Surrogate-model predictions

Formula, Symmetry, Case, Theory, Remark, Result
monoclinic ZrO2, P21/c, B replacing a Zr atom paired with a Nb atom occupying a Zr site, ML-estimated HSE06, shallow levels aren't counted, transition level for -1/-2 relative to the VBM 4.54 eV
wurtzite GaN, -, phosphorus on the gallium site beside substitutional copper on the gallium sublattice, ML-estimated HSE06, shallow levels aren't counted, ε(+1/0) referenced to the valence band edge 0.99 eV
4H-SiC, -, B on C's site next to interstitial N, ML-HSE06, -, fixed-charge binding energy for B_C(-1) + N_i(0) → B_C–N_i(-1) 0.47 eV
HfO2, -, "C_i [0], polar orthorhombic", ML-r2SCAN, -, diffusion barrier 1.33 eV
Sc2O3, Ia-3, "interstitial Sn diffusion, bixbyite, charge 0", ML-r2SCAN, -, kinetic barrier to long-range diffusion 1.26 eV
silicon, -, Ag on the Si sublattice next to substitutional Br on the Si site, ML-predicted HSE06, -, binding energy (positive if they attract) (Ag_Si(-1) + Br_Si(+1) → Ag_Si–Br_Si(0)) 2.49 eV
TiSi2, Fddd, "Ni_Si–V_Si pair, C54", ML-predicted r2SCAN, -, kinetic barrier to long-range diffusion 1.33 eV
YF3, Pnma, "interstitial Sn diffusion, orthorhombic, charge 0", ML-estimated HSE06, -, migration barrier 0.7 eV
tungstenite (WS2), P63/mmc, Ge_W-Ti_W pair, estimated HSE06, -, energy gain upon Ge_W(-1) + Ti_W(-2) → Ge_W–Ti_W(-3) -0.89 eV
wurtzite AlN, -, Li occupying one Al site next to the Mo_Al substitutional defect, surrogate HSE06, -, binding energy associated with Li_Al(-2) + Mo_Al(+1) → Li_Al–Mo_Al(-1) 1.33 eV
"crystalline InGaZnO4, with Ga and Zn ordered in rows", -, "Al on interstitial sites, q = +1", ML-estimated HSE06, -, migration enthalpy 1.33 eV
zinc-blende InP, F-43m, Re occupying one In site in the first coordination shell of one O atom in an interstitial position, estimated HSE06, -, complex binding energy with E_F at mid-gap 0.29 eV
LaAlO3, -, "Fe_i(+1), rhombohedral", ML-estimated r2SCAN, -, migration energy 1.95 eV
wurtzite BeO, -, nearest-neighbour configuration of Hf on the Be sublattice and a single K atom replacing Be, ML-HSE06, -, binding energy (positive if they attract) (Hf_Be(-2) + K_Be(-1) → Hf_Be–K_Be(-3)) -0.22 eV
β-Ga2O3, -, chlorine replacing an oxygen atom beside substitutional cadmium on the gallium sublattice, ML-estimated HSE06, -, neutral complex dissociation energy 3.97 eV
zinc-blende GaAs, -, Nb_Ga-Si_Ga pair, surrogate HSE06, -, binding energy in the neutral charge state 0.09 eV